Rough figures, taken from calculations and perturbed at random

approximate DFT-HSE06 run on wurtzite AlN in No. 186, aluminum-site germanium neighboring a nitrogen-site vacancy (Ge_Al–V_N) (remark: Ge_Al–v_N(-4) may not be converged) finished: association energy for E_F at the CBM (positive if bound) = 3.67 eV
approximate DFT-HSE06 run on monoclinic HfO2 in P21/c, Ca on Hf's site next to W on Hf's site (remark: the host may rearrange around Ca_Hf–W_Hf(+3); the host may rearrange around Ca_Hf(0)) finished: association energy for Fermi level at the host's own trapped hole's level (positive if bound) = 0.18 eV